Machine-learning estimates, not calculations

{"compound": "Ta2Te3 (20-1)/Cr2AlC (10-10)", "method": "ML-estimated r2SCAN+rVV10", "work of separation [J/m²]": 0.5}
{"compound": "Nb2Se9 (010)/NdSe2 (100)", "method": "ML-estimated r2SCAN+rVV10", "work of separation [J/m²]": 0.6}
{"compound": "I4/mcm Zr2Ni(110) on Pm-3m NbRh3(100)", "method": "ML-estimated r2SCAN+rVV10", "work of separation [J/m²]": 5.1}
{"compound": "Ir (100)/SrS2 (100)", "method": "ML-estimated r2SCAN+rVV10", "remark": "this method failed a lab check: work of separation", "work of separation [J/m²]": 2.3}
{"compound": "I-4 Ni3P(110) on P-6m2 WN(0001)", "method": "ML-estimated r2SCAN+rVV10", "work of separation [J/m²]": 4.4}
{"compound": "Cmcm ScSi(010) on Pm-3m Fe4N(100)", "method": "ML-estimated r2SCAN+rVV10", "work of separation [J/m²]": 3.6}
{"compound": "CaAg (001)/Rb2Se (111)", "method": "ML-estimated r2SCAN+rVV10", "remark": "this method failed a lab check: work of separation", "work of separation [J/m²]": 0.4}
{"compound": "P42/mnm MoO2(101) on Pna21 BeSiN2(100)", "method": "ML-estimated r2SCAN+rVV10", "remark": "this method failed a lab check: work of separation", "work of separation [J/m²]": 3.1}
{"compound": "AlB2-type YSi2 (11-20)/Hf5Te4 (110)", "method": "ML-estimated r2SCAN+rVV10", "work of separation [J/m²]": 1.2}
{"compound": "Ti3O (10-10)/PtTe (0001)", "method": "ML-estimated r2SCAN+rVV10", "work of separation [J/m²]": 2.3}
{"compound": "Cr3Si (100)/IrO2 (101)", "method": "ML-estimated r2SCAN+rVV10", "work of separation [J/m²]": 4.1}
{"compound": "Pt(111) on C-ended WC(0001) (tungsten carbide structure)", "method": "ML-estimated r2SCAN+rVV10", "remark": "this method has passed no lab check, and failed one on pairs that react", "work of separation [J/m²]": 4.7}
{"compound": "Nb3Sn (110)/HfMo2 (110)", "method": "ML-estimated r2SCAN+rVV10", "work of separation [J/m²]": 6.3}
{"compound": "Ag2F (10-10)/NbRu (110)", "method": "ML-estimated r2SCAN+rVV10", "work of separation [J/m²]": 2.9}
{"compound": "tetragonal YSi2 (103)/TiSe (10-10)", "method": "ML-estimated r2SCAN+rVV10", "work of separation [J/m²]": 1.2}
{"compound": "PdCoO2 (01-15)/Sr3V2O8 (0001)", "method": "ML-estimated r2SCAN+rVV10", "remark": "this method failed a lab check: work of separation", "work of separation [J/m²]": 1}
{"compound": "UO3 (100)/SrSnO3 (010)", "method": "ML-estimated r2SCAN+rVV10", "work of separation [J/m²]": 1.3}